Q: What does ML-r2SCAN meta-GGA give for Ag2Ca5HfO12Zr2 in C2/c, #15?
A: The directionally averaged lattice thermal conductivity κ_l at room temperature for a monoisotopic composition (Peierls–Boltzmann equation, r2SCAN) is 2.61 W/(m K).

Q: What does ML-r²SCAN+rVV10 give for Cd3LiRbS4 in Cm, #8?
A: The directionally averaged lattice thermal conductivity κ_l at room temperature for a monoisotopic composition (Peierls–Boltzmann equation, r2SCAN) is 0.99 W/(m K).

Q: What does ML-r²SCAN+U give for InO6WZn in Cc, #9 (for T = 300 K)?
A: The lattice thermal conductivity without isotope scattering is 2.66 W/(m K).

Q: What does ML-r2SCAN meta-GGA give for Ca2Mg(HfO3)3 in P-3c1?
A: The directionally averaged lattice thermal conductivity κ_l at room temperature for a monoisotopic composition (Peierls–Boltzmann equation, r2SCAN) is 6.0 W/(m K).

Task: estimate the ML-r2SCAN meta-GGA result for Cd9Ge4O7Si2Te14 in C222_1, #20 (temperature: 300).
Answer: directionally averaged lattice thermal conductivity κ_l at room temperature for a monoisotopic composition (Peierls–Boltzmann equation, r2SCAN) 0.88 W/(m K)

Q: What does ML-r²SCAN+U give for MnNiO2 in C2/m, #12 (for T = 300 K)?
A: The lattice thermal conductivity without isotope scattering is 16.1 W/(m K).

Q: What does ML-r²SCAN+rVV10 give for Eu4InLiMg6Re12S30 in Pm, #6 (for T = 300 K)?
A: The lattice thermal conductivity without isotope scattering is 1.15 W/(m K).

Q: What does ML-r2SCAN meta-GGA give for Ca3P14Si8 in P2_1/c, #14?
A: The directionally averaged lattice thermal conductivity κ_l at room temperature for a monoisotopic composition (Peierls–Boltzmann equation, r2SCAN) is 2.85 W/(m K).

Task: estimate the ML-r2SCAN meta-GGA result for CaClO7Se2Y in Pnma, #62 (for T = 300 K).
Answer: lattice thermal conductivity without isotope scattering 1.25 W/(m K)

Task: estimate the ML-r2SCAN meta-GGA result for Sr4Zr4O11 in Pm (at 300 K).
Answer: lattice thermal conductivity without isotope scattering 2.46 W/(m K)

Q: What does ML-r²SCAN+U give for Ba3NiO4 in R-3, #148 (for T = 300 K)?
A: The lattice thermal conductivity without isotope scattering is 1.80 W/(m K).

Q: What does ML-r2SCAN meta-GGA give for BaO6PuTi in P-31c, #163 (for T = 300 K)?
A: The lattice thermal conductivity without isotope scattering is 2.89 W/(m K).

Q: What does ML-r2SCAN meta-GGA give for As2Li3Mg3P in Cmcm, #63?
A: The directionally averaged lattice thermal conductivity κ_l at room temperature for a monoisotopic composition (Peierls–Boltzmann equation, r2SCAN) is 2.62 W/(m K).

Task: estimate the ML-r²SCAN+U result for Fe2O8Si2Sr in P-1, #2 (for T = 300 K).
Answer: lattice thermal conductivity without isotope scattering 2.25 W/(m K)

Q: What does ML-r2SCAN meta-GGA give for CdGa4Sb4Se in R3m, #160?
A: The directionally averaged lattice thermal conductivity κ_l at room temperature for a monoisotopic composition (Peierls–Boltzmann equation, r2SCAN) is 11.2 W/(m K).

Task: estimate the ML-r2SCAN meta-GGA result for B3O6Sc in P3, #143 (for T = 300 K).
Answer: lattice thermal conductivity without isotope scattering 6.4 W/(m K)

Task: estimate the ML-r2SCAN meta-GGA result for Bi2Ca2O5 in C2/c, #15 (for T = 300 K).
Answer: lattice thermal conductivity without isotope scattering 2.49 W/(m K)

Task: estimate the ML-r2SCAN meta-GGA result for Bi6O12U in P-1, #2 (for T = 300 K).
Answer: lattice thermal conductivity without isotope scattering 1.40 W/(m K)

Task: estimate the ML-r2SCAN meta-GGA result for CdMg2MnS4 in Pmn2_1, #31 (temperature: 300).
Answer: directionally averaged lattice thermal conductivity κ_l at room temperature for a monoisotopic composition (Peierls–Boltzmann equation, r2SCAN) 9.5 W/(m K)

Q: What does ML-r2SCAN meta-GGA give for Pt2Se6Sr in P-31m, #162 (for T = 300 K)?
A: The lattice thermal conductivity without isotope scattering is 3.8 W/(m K).

Q: What does ML-r²SCAN+rVV10 give for LiBe2AlTe4 in I-42m (at 300 K)?
A: The lattice thermal conductivity without isotope scattering is 18.9 W/(m K).

Q: What does ML-r2SCAN meta-GGA give for In6Se7 in P1?
A: The directionally averaged lattice thermal conductivity κ_l at room temperature for a monoisotopic composition (Peierls–Boltzmann equation, r2SCAN) is 0.49 W/(m K).

Task: estimate the ML-r2SCAN meta-GGA result for As2Cd2P4Zn in P2_1/c, #14 (temperature: 300).
Answer: directionally averaged lattice thermal conductivity κ_l at room temperature for a monoisotopic composition (Peierls–Boltzmann equation, r2SCAN) 2.31 W/(m K)

Task: estimate the ML-r²SCAN+rVV10 result for Ca2Cu2LaScTe6 in Cmcm, #63.
Answer: directionally averaged lattice thermal conductivity κ_l at room temperature for a monoisotopic composition (Peierls–Boltzmann equation, r2SCAN) 1.13 W/(m K)

Q: What does ML-r²SCAN+rVV10 give for AgBiS3Sr in P2_1/m, #11 (for T = 300 K)?
A: The lattice thermal conductivity without isotope scattering is 1.05 W/(m K).

Q: What does ML-r²SCAN+rVV10 give for Ba2CaP2 in Cmc2_1, #36 (temperature: 300)?
A: The directionally averaged lattice thermal conductivity κ_l at room temperature for a monoisotopic composition (Peierls–Boltzmann equation, r2SCAN) is 1.72 W/(m K).

Q: What does ML-r2SCAN meta-GGA give for Y2ZnCuSn2Se3S3 in Pnma (at 300 K)?
A: The lattice thermal conductivity without isotope scattering is 0.88 W/(m K).

Task: estimate the ML-r²SCAN+U+rVV10 result for MnMoO5 in P4/n, #85 (for T = 300 K).
Answer: lattice thermal conductivity without isotope scattering 7.9 W/(m K)

Q: What does ML-r2SCAN meta-GGA give for Cu2FeGaS4 in I-42m, #121 (for T = 300 K)?
A: The lattice thermal conductivity without isotope scattering is 12.2 W/(m K).

Q: What does ML-r²SCAN+rVV10 give for Cu2ZnSiTe2Se2 in Fmm2 (at 300 K)?
A: The lattice thermal conductivity without isotope scattering is 5.9 W/(m K).

Q: What does ML-r²SCAN+rVV10 give for AsErSZn in P4/nmm, #129?
A: The directionally averaged lattice thermal conductivity κ_l at room temperature for a monoisotopic composition (Peierls–Boltzmann equation, r2SCAN) is 4.4 W/(m K).

Task: estimate the ML-r2SCAN meta-GGA result for BCaGdO4 in Pnma, #62 (for T = 300 K).
Answer: lattice thermal conductivity without isotope scattering 3.6 W/(m K)